Rough figures, taken from calculations and perturbed at random.

Our approximate DFT-HSE06 estimate of the (2+/+) level relative to the valence band maximum for a Si-on-Hf substitution complexed with a Si-on-Hf substitution in HZO (Pc, No. 7, an ordered alloy) (remark: the host may rearrange around Si_Hf–Si_Hf(+2)) is about 0.5 eV.
According to approximate DFT-r2SCAN, the (0/-) level relative to the valence band maximum for a B substitutional complexed with a H interstitial defect in diamond (carbon) equals 3.46 eV.
In this work, the (+/0) level relative to the valence band maximum for Cl on S's site next to Cl on S's site in 2H-MoS2 (P63/mmc) at the approximate DFT-HSE06 level is about 0.90 eV.
For a Ga-on-Hf substitution complexed with a Ti-on-Hf substitution in HZO (Pc, No. 7, an ordered alloy), the (0/-) level relative to the valence band maximum expected from approximate PBE0 is about 1.61 eV.
If you need the (0/-) level relative to the valence band maximum for Ag on Zn's site next to S on O's site in wurtzite ZnO (P63mc), approximate DFT-r2SCAN gives about 1.03 eV.
The (-/3-) level relative to the valence band maximum obtained with approximate DFT-r2SCAN for an Al-on-La substitution complexed with a La vacancy in hexagonal lanthanum oxide (remark: the host may rearrange around Al_La–v_La(-1); Al_La–v_La can rearrange into a lower defect) is about 1.16 eV.
Applied to a C-on-Al substitution in α-alumina, approximate DFT-r2SCAN gives the (3+/2+) level relative to the valence band maximum as about -0.49 eV.
The predicted (+/0) level relative to the valence band maximum for a Ca-on-Zr substitution complexed with a Ca-on-Zr substitution in monoclinic zirconia (remark: the host may rearrange around Ca_Zr–Ca_Zr(+1); a lower state of Ca_Zr–Ca_Zr(+1) may be missing; the host may rearrange around Ca_Zr–Ca_Zr(0)), using approximate DFT-HSE06, is 0.2 eV.
Within the approximate PBE0 approximation, the (3+/2+) level relative to the valence band maximum for a Cu interstitial defect in monoclinic hafnium oxide takes the value 1.0 eV.
